Estimated by a model fitted to DFT

Q: What does surrogate r2SCAN+rVV10 give for hexagonal MoS2(0001) covered by CoGe2(110) (remark: this method failed a lab check: work of separation)?
A: The work of separation is 0.8 J/m².

Task: estimate the surrogate r2SCAN+rVV10 result for La(001) on W-ended W2B(001) (CuAl2 structure) (remark: this method has passed no lab check, and failed one on pairs that react).
Answer: work of separation 3 J/m²

Task: estimate the surrogate r2SCAN+rVV10 result for Mo2GaC(10-10) covered by Nb3B2(100).
Answer: work of separation 3.8 J/m²

Q: What does surrogate r2SCAN+rVV10 give for Cmcm Pd3S(111) on P42/mnm TaO2(110)?
A: The work of separation is 1.9 J/m².

Task: estimate the surrogate r2SCAN+rVV10 result for YPO4(110) covered by Th(110) (remark: this method failed a lab check: work of separation).
Answer: work of separation 1 J/m²

Q: What does surrogate r2SCAN+rVV10 give for P42/mnm CrO2(100) on F-43m AlSb(111)B (remark: this method failed a lab check: work of separation)?
A: The work of separation is 1.3 J/m².

Q: What does surrogate r2SCAN+rVV10 give for TlBiTe2(0001) covered by tetragonal BaTiO3(210)?
A: The work of separation is 0.5 J/m².

Q: What does surrogate r2SCAN+rVV10 give for rhombohedral Ga2O3(01-12) covered by Ta2AlC(0001) (remark: this method failed a lab check: work of separation)?
A: The work of separation is 3.4 J/m².

Task: estimate the surrogate r2SCAN+rVV10 result for CuInO2(01-12) covered by NbO(110) (remark: this method failed a lab check: work of separation).
Answer: work of separation 1.8 J/m²

Q: What does surrogate r2SCAN+rVV10 give for Ca2AsI(10-14) covered by Co2MnGa(100) (remark: this method failed a lab check: work of separation)?
A: The work of separation is 1.5 J/m².

Task: estimate the surrogate r2SCAN+rVV10 result for CuGaS2(103) covered by TiAl(101) (remark: this method failed a lab check: work of separation).
Answer: work of separation 2.3 J/m²

Q: What does surrogate r2SCAN+rVV10 give for Pm-3m SrMg(100) on 6H SiC(10-10) (remark: this method failed a lab check: work of separation)?
A: The work of separation is 3.1 J/m².

Q: What does surrogate r2SCAN+rVV10 give for CuAl(11-2) covered by Au(100)?
A: The work of separation is 2.8 J/m².

Q: What does surrogate r2SCAN+rVV10 give for SrMnO3(110) covered by GdGaO3(001)?
A: The work of separation is 2.7 J/m².

Q: What does surrogate r2SCAN+rVV10 give for YF3(101) covered by RbErO2(10-14)?
A: The work of separation is 0.9 J/m².

Task: estimate the surrogate r2SCAN+rVV10 result for Fm-3m Au(111) on C2/c Bi2Se3O10(110) (remark: this method failed a lab check: work of separation).
Answer: work of separation 0.4 J/m²

Q: What does surrogate r2SCAN+rVV10 give for Cu3Sn(001) covered by PdGe(111)?
A: The work of separation is 2.1 J/m².

Task: estimate the surrogate r2SCAN+rVV10 result for Zr5Te4(110) covered by Os(0001).
Answer: work of separation 2.3 J/m²

Task: estimate the surrogate r2SCAN+rVV10 result for Pmmn Ag3Sn(021) on Cmcm ZrTe5(010).
Answer: work of separation 0.5 J/m²

Q: What does surrogate r2SCAN+rVV10 give for Pr2O2S(01-11) covered by FeB(210) (remark: this method failed a lab check: work of separation)?
A: The work of separation is 1.3 J/m².

Q: What does surrogate r2SCAN+rVV10 give for P63/mmc Cd(0001) on Fddd TiGe2(111)?
A: The work of separation is 1 J/m².

Task: estimate the surrogate r2SCAN+rVV10 result for LiBr(100) covered by Ni3B(010) (remark: this method failed a lab check: work of separation).
Answer: work of separation 1 J/m²

Q: What does surrogate r2SCAN+rVV10 give for KNO3(11-20) covered by Mo2N(101) (remark: this method failed a lab check: work of separation)?
A: The work of separation is 1.3 J/m².

Task: estimate the surrogate r2SCAN+rVV10 result for Co2Al9(001) covered by Ti3O(0001).
Answer: work of separation 4.1 J/m²

Task: estimate the surrogate r2SCAN+rVV10 result for Ti(0001) bonded to Al-terminated AlB2(0001) (remark: this method has passed no lab check, and failed one on pairs that react).
Answer: work of separation 4.2 J/m²

Q: What does surrogate r2SCAN+rVV10 give for P42/nmc Nb4O5(201) on P63/mmc InGaO3(0001) (remark: this method failed a lab check: work of separation)?
A: The work of separation is 2 J/m².

Task: estimate the surrogate r2SCAN+rVV10 result for Ir(100) covered by NiSi2(111).
Answer: work of separation 4.7 J/m²

Task: estimate the surrogate r2SCAN+rVV10 result for Ge2Sb2Te5(0001) covered by Y3Ge5(010) (remark: this method failed a lab check: work of separation).
Answer: work of separation 0.7 J/m²

Q: What does surrogate r2SCAN+rVV10 give for I4/mmm NbGa3(101) on P63/mmc Pr(0001)?
A: The work of separation is 2.8 J/m².

Q: What does surrogate r2SCAN+rVV10 give for CuZn(110) bonded to CeO2(111) (remark: this method failed a lab check: a work of adhesion's change between two substrates)?
A: The work of separation is 1.3 J/m².

Task: estimate the surrogate r2SCAN+rVV10 result for Rh(111) covered by Yb(111).
Answer: work of separation 3.7 J/m²

Q: What does surrogate r2SCAN+rVV10 give for monoclinic HfZrO4(001) [ferroelectric hafnia (100)] covered by Co2Si(100) (remark: this method failed a lab check: work of separation)?
A: The work of separation is 2.1 J/m².